Estimates, from a fitted model

Columns: ML-estimated forbidden gap [electron volts]; ML-estimated Debye temperature [K]; ML-estimated incompressibility [GPa]; ML-estimated low-frequency dielectric constant; ML-estimated enthalpy of formation from the elements [eV per atom]
Fe2O2.97Te0.03: 2.16 570 208 23 -1.69
ZnSrGeS4: 3.44 287 41.8 9 -1.22
cubic Kr0.9Ce0.1 (Fm-3m): 6.35 85.2 6.1 3.2 -0.75
SeSn0.11Te0.89: 0.87 168 24.5 46 -0.07
Lu2CuO4: 1.64 356 151 16 -2.97
RbCa0.99Tm0.01Cl3: 7.84 229 23.7 7.1 -2.62
monoclinic Mg0.99Ca0.01SiO3 (P2_1/c): 8.08 759 118 6.9 -3.23
Ga2CdSe2O2: 2.63 259 57 10 -1.33